At the ML-r2SCAN with HSE06's shift level, glassy SiHfTiOx (Si:Hf:Ti = 48:39:13) (remark: a learned potential made the glass; this method failed a lab check) shows a predicted Tauc gap energy E_T of 4.5 eV. According to ML-r2SCAN with HSE06's shift, glassy Sn–Ge–Te–Se (13 at.% Sn, 43 at.% Ge, 25 at.% Te and 19 at.% Se) (remark: a learned potential made the glass; this method failed a lab check) has a predicted Tauc gap energy E_T of 0.4 eV. According to ML-r2SCAN with HSE06's shift, glassy In0.71Sn0.16Hf0.13Ox (remark: a learned potential made the glass; this method failed a lab check) has a predicted Tauc gap energy E_T of 2.5 eV. According to ML-r2SCAN with HSE06's shift, glassy Ta0.73Si0.19Al0.08Ox (remark: a learned potential made the glass; this method failed a lab check) has a predicted Tauc gap energy E_T of 4.8 eV. According to ML-r2SCAN with HSE06's shift, glassy In–Ge–Sb–Se (8 at.% In, 6 at.% Ge, 14 at.% Sb and 72 at.% Se) (remark: a learned potential made the glass; this method failed a lab check) has a predicted Tauc gap energy E_T of 1.4 eV. According to ML-r2SCAN with HSE06's shift, glassy Al0.39Sr0.33Si0.28Ox (remark: a learned potential made the glass; this method failed a lab check) has a predicted Tauc gap energy E_T of 5.8 eV. At the ML-r2SCAN with HSE06's shift level, amorphous As16Zr7Te49Sn28 (remark: a learned potential made the glass; this method failed a lab check) shows a predicted Tauc gap energy E_T of 0.5 eV. According to ML-r2SCAN with HSE06's shift, amorphous Ni66Mo21Hf13 oxide (remark: a learned potential made the glass; this method failed a lab check) has a predicted Tauc gap energy E_T of 3.7 eV. At the ML-r2SCAN with HSE06's shift level, amorphous Sb67Al33 oxide (remark: a learned potential made the glass; this method failed a lab check) shows a predicted Tauc gap energy E_T of 3.1 eV. At the ML-r2SCAN with HSE06's shift level, glassy Al0.5Zr0.36B0.14Ox (remark: a learned potential made the glass; this method failed a lab check) shows a predicted Tauc gap energy E_T of 5.4 eV. At the ML-r2SCAN with HSE06's shift level, amorphous As42Si35La17Al6 oxide (remark: a learned potential made the glass; this method failed a lab check) shows a predicted Tauc gap energy E_T of 5.5 eV. At the ML-r2SCAN with HSE06's shift level, amorphous N64P25Zr11 oxide (remark: a learned potential made the glass; this method failed a lab check) shows a predicted Tauc gap energy E_T of 4.4 eV. At the ML-r2SCAN with HSE06's shift level, amorphous Hf67Cr26W7 oxide (remark: a learned potential made the glass; this method failed a lab check) shows a predicted Tauc gap energy E_T of 3.9 eV. According to ML-r2SCAN with HSE06's shift, glassy Ga0.65Zr0.21Ta0.14Ox (remark: a learned potential made the glass; this method failed a lab check) has a predicted Tauc gap energy E_T of 4.7 eV. According to ML-r2SCAN with HSE06's shift, amorphous Si77Ca23 oxynitride with 50% N (remark: a learned potential made the glass; this method failed a lab check) has a predicted Tauc gap energy E_T of 5.1 eV. At the ML-r2SCAN with HSE06's shift level, amorphous Mg53Mo47 oxynitride with 20% N (remark: a learned potential made the glass; this method failed a lab check) shows a predicted Tauc gap energy E_T of 3.6 eV.